Estimates, from a fitted model

Columns: ML-estimated relative permittivity; ML-estimated temperature of fusion [K]
ClO<sub>2</sub>Ta | 29.8, 1500
Ba<sub>2</sub>Ca<sub>2</sub>Si<sub>5</sub>O<sub>14</sub> | 9.0, 1800
AlS [R3m, #160] | 8.5, 1400
B<sub>2</sub>Pt<sub>3</sub>O<sub>6</sub> | 7.6, 1300
Sr<sub>3</sub>MgO<sub>4</sub> [Fm-3m, #225] | 13.3, 2300
IBr<sub>3</sub> [P-1, #2] | 5.1, 350
SrTlP3H3N3O6 | 9.2, 900
Sn1.23Cr0.77O4 | 18.0, 1800
Ta<sub>0.8</sub>P<sub>0.2</sub>O<sub>2</sub>F | 28.6, 1400
MgTiS<sub>3</sub> | 26.1, 1400
PbTi0.86Hf0.14O3 [P4mm] | 138, 1400
HoTiAsO<sub>6</sub> | 16.8, 1700
Ag0.03K0.97LiCrO4 | 6.6, 940
BeAlGeO4(OH) | 7.1, 1500
Ba<sub>2</sub>Co<sub>6</sub>Si<sub>3</sub>O<sub>14</sub> | 9.8, 1800
P<sub>2</sub>O<sub>2</sub>(SO<sub>4</sub>) | 5.1, 530
Li<sub>2</sub>Ga<sub>2</sub>Si<sub>9</sub>Bi<sub>6</sub>O<sub>31</sub> | 13.7, 1300
P<sub>2</sub>PbW<sub>2</sub>O<sub>12</sub> | 20.1, 1200
BaCa(MoO<sub>4</sub>)<sub>2</sub> | 9.8, 1700
GdCrN<sub>3</sub> | 23.7, 1800
Cd<sub>4</sub>AgSb<sub>3</sub> | 27.6, 740
Gd<sub>3</sub>Ta<sub>2</sub>Ti<sub>3</sub>Nb<sub>3</sub>O<sub>23</sub> | 33.1, 1900
CsPO<sub>3</sub> | 6.5, 980
La2Ir2SiO9 | 15.2, 1700
YTiNbO<sub>6</sub> | 25.2, 2000
Sr<sub>3</sub>MgTa<sub>2</sub>O<sub>9</sub> | 27.4, 2300
KBeF<sub>3</sub> | 5.4, 800
MnTeH<sub>2</sub>S | 9.3, 740
Bi<sub>4</sub>Ge<sub>3</sub>Te<sub>12</sub> | 156, 820
Li<sub>2</sub>Zn<sub>2</sub>Si<sub>2.8</sub>Ge<sub>1.2</sub>H<sub>4</sub>O<sub>13</sub> [P-1, #2] | 6.4, 1100
Sr<sub>3</sub>P<sub>2</sub>H<sub>4</sub>O<sub>10</sub> | 8.4, 1200